{"compound": "Sr3IO6", "space_group": "R-3", "system": "Te atom occupying an I lattice site", "method": "ML-r2SCAN with HSE06 band edges", "remark": "further charges may be stable", "(1+/0) defect level above the top of the valence band [eV]": 0.78}